| formula | symmetry | method | result |
|---|---|---|---|
| Ca2InSbO6 | R3, no. 146 | ML-DFT-r2SCAN | binding energy of the hole polaron 345 meV |
| Si0.125Ge0.875–Si0.90625Ge0.09375 heterointerface grown on Si0.8125Ge0.1875(110) | - | ML-HSE06 + spin-orbit coupling | estimated band gap Eg of Si0.125Ge0.875 0.50 eV |
| CaCdTe2 | I-42d | ML-r2SCAN+rVV10 | Poisson's ratio (μ) 0.43 |
| strontium silver vanadium oxide (SrAg2V4O12) | P4/nbm, no. 125 | ML-DFT-r2SCAN | formation energy with SOC -2.3 eV atom⁻¹ |
| RaClF | P4/nmm, no. 129 | ML-r2SCAN+rVV10 | phonon contribution to the Helmholtz free energy (T = 200 K) -2 meV/atom |
| barium manganese fluoride (BaMn2F10) | C2, no. 5 | ML-DFT-HSE06 | αe 15 Å³ per formula unit |
| lanthanum cadmium scandium selenide (LaCdScSe4) | Imma, no. 74 | ML-r2SCAN shifted to the HSE06 gap | birefringence at a wavelength of 589 nm 0.09 |
| C10H11ClN2O2S | P-1 | ML-r2SCAN+rVV10 shifted to the HSE06 gap | static electronic birefringence 0.4 |